# Learned estimates of DFT results for materials that may not exist

1. Al1 Ni3 Se2 [P63/mmc, No. 194]: ML-r²SCAN+rVV10 G 31 GPa
2. C2 In1 N1 O4 [Cmcm, No. 63]: ML-DFT (r2SCAN) G 20 GPa